Predictions of a model fitted to DFT for materials that may not exist (not first-principles results).

HfZn2 on AlN(0001) by ML-r2SCAN with HSE06 band edges (remark: this method failed a lab check) => n-type barrier height 2.25 eV
monolayer PtSe2 on Cr(100) by ML-r2SCAN+rVV10 => energy per unit area to separate the interface into unrelaxed slabs 4.15 J/m^2
Na2TlAsS4 (Pmn21) by ML-r2SCAN and r2SCAN+rVV10 => static dielectric constant ε<sub>0</sub> 12.1
SiOI<sub>2</sub> (Pna2<sub>1</sub>, orthorhombic) by ML-r²SCAN => direction-averaged coefficient of linear thermal expansion (CLTE) at 300 K 22.8 10⁻⁶/K
Co9Ni3Mo4As12 (R-3m) by ML-r2SCAN+rVV10 => estimated E<sub>gap</sub> 0.00 eV
amorphous Ca<sub>0.5</sub>Ta<sub>0.5</sub>O<sub>1.5</sub>N<sub>0.17</sub> gate dielectric on GaAs by ML-r2SCAN with hybrid band edges (remark: a learned potential made the glass; this method failed a lab check) => conduction band discontinuity (barrier for electrons) 1.75 eV
CsBS<sub>2</sub> (R-3c, rhombohedral), substitutional barium on the cesium site, at the allowed chemical potentials that minimize its formation energy by ML-r2SCAN+rVV10 with HSE06 band edges (remark: further charges may be stable) => midgap formation energy 1.04 eV
Cd(0001) (P6<sub>3</sub>/mmc)/Cr<sub>3</sub>C(010) (Pnma) interface by ML-r2SCAN+rVV10 (remark: this method failed a lab check) => ideal work of separation 3.06 J/m^2
ZrFeAs (I4/mmm, tetragonal) by ML-r²SCAN => ω<sub>p</sub> 3.17 eV
Na2Hf(OH)6 (R-3), (10-11) surface, from the bulk band edges by ML-HSE => E<sub>vac</sub> − E<sub>VBM</sub> 6.50 eV
Gd3IrCl3 (P21/m) by ML-HSE => estimated E<sub>gap</sub> 0.00 eV
Ni<sub>9</sub>Pt(102) surface (P4/nmm, tetragonal) by ML-r²SCAN => work function Φ 4.83 eV
Ba<sub>2</sub>SrTeO<sub>6</sub>(100) surface (I4/m, tetragonal) by ML-r²SCAN => E<sub>vac</sub> − E<sub>VBM</sub> 5.23 eV
PdAu(101) surface (P4/mmm, tetragonal) by ML-r²SCAN => S adsorption energy (r2SCAN) -1.12 eV
In<sub>0.25</sub>Ga<sub>0.75</sub>As<sub>0.0625</sub>P<sub>0.9375</sub>/Si<sub>0.625</sub>Ge<sub>0.375</sub>, (001) orientation, at the in-plane lattice constant of Si<sub>0.375</sub>Ge<sub>0.625</sub> by ML-HSE06 + SOC (remark: this method failed a lab check) => CBO (second layer relative to the first layer) -0.48 eV
Cu<sub>3</sub>Ta<sub>22</sub>Se<sub>36</sub> (Cm, monoclinic), neutral vacant copper site, Cu-rich growth conditions by ML-r²SCAN => E<sub>form</sub> -0.01 eV